orthorhombic CaLa3Mg4 (No. 47) by ML-r2SCAN -> shear elastic modulus 19 GPa
Al0.375Ga0.625As0.375Sb0.625/In0.625Al0.0625Ga0.3125As heterostructure, (110) orientation, at the in-plane lattice constant of GaAs by ML-HSE06+SOC (remark: this method failed a lab check) -> conduction band offset of In0.625Al0.0625Ga0.3125As with respect to Al0.375Ga0.625As0.375Sb0.625 -0.4 eV
beta-TeO3 by ML-r2SCANh -> predicted electronic band gap 2.9 eV
Sc2TiO5 (Pnma), (001) surface, from the bulk band edges by ML-r2SCAN -> ionization potential 7.2 eV